Estimates for ideal, clean interfaces

Q: What does ML-r2SCAN+rVV10 give for cubic TmMg (110) with a cubic Mo (100) overlayer?
A: The work of separation is 3.46 J m⁻².

Task: estimate the ML-r2SCAN+rVV10 result for cubic ZrRh3 (111) with a hexagonal Ti3AlC2 (0001) overlayer.
Answer: work of separation 4.72 J m⁻²

Q: What does ML-r2SCAN+rVV10 give for I41/amd ZrSiO4(110) on I-42m Cu2CdSiTe4(001)?
A: The work of separation is 0.36 J m⁻².

Task: estimate the ML-r2SCAN+rVV10 result for Fd-3m YPt2(111) on C2/m NbTe2(20-1).
Answer: work of separation 1.84 J m⁻²

Q: What does ML-r2SCAN+rVV10 give for Fm-3m Rh2P(110) on P212121 Ag2SiO3(001) (remark: this method failed a lab check: work of separation)?
A: The work of separation is 1.88 J m⁻².

Task: estimate the ML-r2SCAN+rVV10 result for rhombohedral RbLuSe2 (0001) with a tetragonal La2O2Te (101) overlayer.
Answer: work of separation 0.82 J m⁻²

Q: What does ML-r2SCAN+rVV10 give for the Au (111)/fluorite-structured SrF2 (110) interface (remark: this method failed a lab check: a work of adhesion's change between two substrates)?
A: The work of separation is 0.43 J m⁻².

Q: What does ML-r2SCAN+rVV10 give for hexagonal La (0001) with a cubic ScNi2 (111) overlayer?
A: The work of separation is 3.07 J m⁻².

Q: What does ML-r2SCAN+rVV10 give for Pm-3m Sc3InN(100) on P42/mnm MgF2(110) (remark: this method failed a lab check: work of separation)?
A: The work of separation is 0.83 J m⁻².

Task: estimate the ML-r2SCAN+rVV10 result for orthorhombic InGaN2 (010) [wurtzite (10-10)] with an orthorhombic BiVO4 (010) overlayer.
Answer: work of separation 1.17 J m⁻²

Task: estimate the ML-r2SCAN+rVV10 result for Fm-3m Co(110) on Fdd2 Sr3P4(100) (remark: this method failed a lab check: work of separation).
Answer: work of separation 2.52 J m⁻²

Q: What does ML-r2SCAN+rVV10 give for Au(111) on YTaO4(−111) (M′-fergusonite structure) (remark: this method failed a lab check: a work of adhesion's change between two substrates)?
A: The work of separation is 0.58 J m⁻².

Q: What does ML-r2SCAN+rVV10 give for orthorhombic HfTe5 (010) with a cubic LaSn3 (110) overlayer?
A: The work of separation is 0.7 J m⁻².

Q: What does ML-r2SCAN+rVV10 give for hexagonal Cd (0001) with a cubic LuS (100) overlayer?
A: The work of separation is 1.06 J m⁻².

Q: What does ML-r2SCAN+rVV10 give for hexagonal TiB2 (10-12) with a hexagonal MoP (10-11) overlayer?
A: The work of separation is 4.04 J m⁻².

Task: estimate the ML-r2SCAN+rVV10 result for cubic BaSnO3 (100) with a hexagonal Zr3Al3C5 (0001) overlayer (remark: this method failed a lab check: work of separation).
Answer: work of separation 3.22 J m⁻²